Rough figures, taken from calculations and perturbed at random

At the approximate HSE06 level, a V_Zn vacancy next to interstitial H in zinc-blende ZnS shows a binding energy with pair and constituents neutral of 3.47 eV.
At the approximate HSE06 level, a complex of Hf occupying one Al site and substitutional Mg on the Al site at nearest-neighbour separation in θ-Al2O3 (C2/m) shows a -1/-2 level, VBM-referenced of 6.14 eV.
At the approximate HSE06 level, Mg on Hf's site in Hf0.5Zr0.5O2 in hafnia's polar orthorhombic form, with Hf and Zr in alternate (001) planes (remark: the host may rearrange around Mg_Hf(0)) shows a thermodynamic charge transition level (0/-1) from the valence band of 1.19 eV.
At the approximate HSE06 level, Mg on In's site next to Zr on In's site in bixbyite In2O3 (Ia-3) shows a binding energy at E_F = the conduction band's bottom of 0.35 eV.
At the approximate r2SCAN level, O migration by the interstitial mechanism in BAs (F-43m) (zinc-blende, charge 0) shows a migration barrier (in all three dimensions) of 2.37 eV.
According to approximate HSE06, Y in place of one Al atom paired with the Al vacancy in wurtzite AlN (remark: Y_Al–v_Al can rearrange into a lower defect) has a position of the -2/-3 level above the VBM of 3.18 eV.
At the approximate HSE06 level, the nearest-neighbour configuration of Ta on the Mo sublattice and the V_S defect in 2H-MoS2 (P63/mmc) (remark: at or just beyond a band edge in HSE06) shows a 0/-1 thermodynamic level (from VBM) of -0.22 eV.
According to approximate HSE06, Au on Si's site in diamond cubic Si has an energy of the 0/-1 transition above the valence band top of 0.46 eV.
At the approximate r2SCAN level, La(i) carrying total charge +3 in cuprite Cu2O (remark: The lowest form's or the saddle's largest moves, in the smaller cell and then in HSE06, add up to over 0.8 Å, so HSE06's value is less sure) shows a kinetic barrier to long-range diffusion (in all three dimensions) of 0.43 eV.
At the approximate HSE06 level, the 1NN complex of substitutional B on the Ga site with an empty As lattice site in zinc-blende GaAs (remark: B_Ga–v_As can rearrange into a lower defect; v_As can rearrange into a lower defect) shows an equilibrium binding energy at mid-gap of 0.04 eV.
At the approximate HSE06 level, a complex of the V_O defect and Si on the Hf sublattice at nearest-neighbour separation in monoclinic HfO2 shows a transition level above valence band (0/-1) of 4.22 eV.
According to approximate r2SCAN, interstitial Sn diffusion in LiTaO3 (R3c) (rhombohedral, charge +4) (remark: In r2SCAN the search met a form with two or more host atoms on other elements' sites, 2.0 eV under the path's top) has a rate-limiting migration barrier (in all three dimensions) of 4.11 eV.
According to approximate HSE06, the Ga vacancy and Te on the Sb sublattice on neighbouring sites in zinc-blende GaSb (F-43m) has a transition level above valence band (-1/-2) of -0.1 eV.
According to approximate HSE06, O on P's site next to Si on Ga's site in zinc-blende GaP (F-43m) (remark: O_P–Si_Ga(-2) has rearranged away from the named sites) has a transition level above valence band (0/-2) of 1.9 eV.
At the approximate HSE06 level, a N_C substitution beside boron on the carbon site in 3C-SiC shows a binding energy (positive if they attract) (between neutral defects) of 2.12 eV.
According to approximate HSE06, the O_i-O_i complex in monoclinic ZrO2 (remark: O_i–O_i(0) is lower with its parts further apart) has a position of the +1/0 level above the VBM of 1.66 eV.